{"formula": "Au in Ti at 400 K", "xc": "ML-r2SCAN", "free energy of segregation to grain boundaries [eV]": -0.36}
{"formula": "Cu2Pa4O11", "sg": "C222_1", "case": "absolute temperature 300 K", "xc": "ML-r²SCAN+U", "isotopically pure lattice thermal conductivity [W/(m K)]": 1.68}
{"formula": "CaPt4P6", "sg": "R-3", "case": "neutral Pt vacancy (V_{Pt}), platinum chemical potential at its upper limit", "xc": "ML-r²SCAN+rVV10", "formation energy [eV]": 3.58}
{"formula": "TaPtS3", "sg": "P21/c", "xc": "ML-r²SCAN+rVV10", "formation energy [eV/atom]": -0.86}
{"formula": "amorphous Al2O3–NbRe interface", "xc": "ML-r2SCAN", "remark": "a learned potential made the glass", "unrelaxed work of separation [J/m²]": 2.70}
{"formula": "Cu2HgSiTe3S", "sg": "Cm", "case": "Si-site Se (Se_{Si})", "xc": "ML-r²SCAN+rVV10 with HSE06 band edges", "remark": "further charges may be stable", "transition level above valence band (+1/0) [eV]": 0.26}
{"formula": "ML PbI2 supported on AuAl2(111)", "xc": "ML-r²SCAN+rVV10", "unrelaxed work of separation [J/m²]": 0.26}
{"formula": "a-(Ta2O5)0.408(SiO2)0.225(ZrO2)0.225(HfO2)0.141", "xc": "ML-r²SCAN with HSE06's shift", "remark": "a learned potential made the glass; this method failed a lab check", "predicted Tauc gap [eV]": 4.85}
{"formula": "In(101) (I4/mmm) on top of Ge2Sb2Te5(0001) (P-3m1)", "xc": "ML-r²SCAN+rVV10 with HSE06 band edges", "remark": "this method failed a lab check", "electron barrier [eV]": -0.08}
{"formula": "Sn", "sg": "Fd-3m", "case": "Ca as a dilute alloying solute", "xc": "ML-r2SCAN", "heat of solution from its element [eV]": -0.15}
{"formula": "Cu(110) (Fm-3m) deposited on Cs2Se3(010) (Cmc2_1)", "xc": "ML-r²SCAN+rVV10", "remark": "this method failed a lab check", "work of separation [J/m²]": 0.94}
{"formula": "Ge3F8", "sg": "P2_1/c", "xc": "ML-r²SCAN+rVV10", "formation energy [eV/atom]": -2.45}
{"formula": "AuIrO2", "sg": "R-3m", "xc": "ML-r2SCAN", "remark": "without LO-TO splitting", "highest zone-center phonon frequency [cm-1]": 675}
{"formula": "bilayer BaPSe3", "xc": "ML-r²SCAN+rVV10", "remark": "this method failed a lab check", "work of separation [J/m²]": 0.252}
{"formula": "Ce3Si", "sg": "Pm-3m", "xc": "ML-r2SCAN", "plasma frequency [eV]": 2.92}
{"formula": "AlN(000-1)/TiGe2 interface", "xc": "ML-r²SCAN with HSE06 band edges", "remark": "this method failed a lab check", "electron barrier [eV]": 2.39}